Fddd SrN6(011) on Cmc21 HfGeTe4(010) by ML-r²SCAN+rVV10 (remark: this method failed a lab check) -> ideal work of separation 0.20 J/m^2
P63/mmc Mg(10-10) on Fddd SrN6(001) by ML-r²SCAN+rVV10 (remark: this method failed a lab check) -> ideal work of separation 0.88 J/m^2
HfO2(010) (Pbca) grown on SnO2(101) (P42/mnm) by ML-r²SCAN+rVV10 (remark: this method failed a lab check) -> ideal work of separation 3.33 J/m^2
Pt(100) (Fm-3m) grown on BN(0001) (P63/mmc) by ML-r²SCAN+rVV10 (remark: this method failed a lab check) -> ideal work of separation 0.58 J/m^2